All values below are estimates from a machine-learned model of what the named method would give, not calculations or measurements. Some random noise has been added.

The neutral-pair binding energy that ML-predicted HSE06 assigns to the nearest-neighbour pair of O on the C sublattice and substitutional N on the C site in 3C-SiC is 1.2 eV.
The ML-predicted HSE06 functional places the defect binding energy (pair and separate parts all uncharged, positive means bound) for a pair of adjacent defects in AlAs (F-43m) comprising an extra Ta atom between lattice sites and the Ti_i defect at 1.40 eV.
Using ML-predicted HSE06, we find that the pair binding energy for the 1NN complex of S substituting for Se with one Te atom in place of a host Se atom in monolayer MoSe2 (remark: all defects neutral) is 0.4 eV.
The binding energy (separated minus paired, all defects neutral) that ML-predicted HSE06 assigns to the first-neighbour pair formed by the Ru_i defect and the Pt interstitial in cuprite Cu2O is 2.32 eV.
At the ML-predicted HSE06 level, the pair binding energy (energy of the isolated neutral defects minus that of the neutral pair) for Ba on the La sublattice and the C-on-O substitution on neighbouring sites in La2O3 (P-3m1) is -0.4 eV.
At the ML-predicted HSE06 level, the neutral-pair binding energy for one P atom in place of a host Sb atom and an interstitial S atom side by side in GaSb (F-43m) is 0.7 eV.
In the ML-predicted HSE06 description of the 1NN complex of an empty Te lattice site with Nb substituting for Zn in zinc-blende ZnTe, the neutral complex binding energy is about 1.0 eV.
